ML estimates for possibly hypothetical materials (not simulated directly):

glassy 63.4TiO2–27.3HfO2–9.3Nb2O5 (mol%)
functional: ML-r2SCAN
remark: a learned potential made the glass
ε(0): 25.9

glassy As26Ge14Se60
functional: ML-r²SCAN with HSE06's shift
remark: a learned potential made the glass; this method failed a lab check
predicted Tauc optical gap: 1.65 eV

AlP3O9 [P3m1]
functional: ML-HSE06
high-frequency dielectric constant: 2.35

ordered In0.25Ga1.75O3 [P-1], point defect Ce_In
functional: ML-r²SCAN with HSE06 band edges
remark: further charges may be stable
(0/1+) donor level above the valence band: 2.92 eV

interface between LaZn5 and Si(100), with Ga segregation
functional: ML-r2SCAN
interface energy: 0.65 J/m^2

Sr3Lu4O9 [P-1]
functional: ML-r2SCAN
mh*: 3.7 m_0

ZrNbAl [Amm2], (001) surface
functional: ML-r2SCAN
work function: 3.83 eV

Cu11ZnGa4 [Pmm2]
functional: ML-r2SCAN
incompressibility: 146 GPa

LiGa2AlTe3 [P2/c], (111) surface
functional: ML-r²SCAN+rVV10
surface energy γ: 0.40 J/m^2

junction between SrSn0.5Hf0.5O3 and Sr0.5Ca0.5Sn0.25Ti0.75O3 on SrHfO3(001)
functional: an ML model of a dielectric-dependent hybrid + spin-orbit coupling
remark: this method failed a lab check
CBM of Sr0.5Ca0.5Sn0.25Ti0.75O3 relative to SrHf0.5Sn0.5O3: -2.37 eV

NaLi2LaBi2 [P-3m1], interstitial H
functional: an ML model of the study of a defect (r²SCAN+rVV10, against HSE06's band edges)
remark: further charges may be stable
defect formation energy at mid-gap under the most favorable growth conditions: 0.96 eV

AlSb(110)/Ta2O5(100) heterojunction
functional: ML-r²SCAN+rVV10 with HSE06 band edges
VBM of AlSb relative to Ta2O5: 3.95 eV

crystalline VW–HfSiO4 interface, interfacial oxygen 2 nm⁻²
functional: ML-r2SCAN
remark: a learned potential made the glass
work of adhesion Wad for rigid separation: 1.94 J/m^2

Sc2PtRhGe2 [P2_1/m], (201) surface
functional: ML-r2SCAN
work function: 3.97 eV

junction between In0.1875Ga0.8125As0.6875Sb0.3125 and InSb0.3125P0.6875 on InP(001)
functional: ML-HSE06 + spin-orbit coupling
remark: this method failed a lab check
CBM of InP0.6875Sb0.3125 relative to In0.1875Ga0.8125As0.6875Sb0.3125: 0.00 eV

monolayer MoTe2 on Al(110)
functional: ML-r²SCAN+rVV10
work of adhesion W_adh for rigid separation: 0.58 J/m^2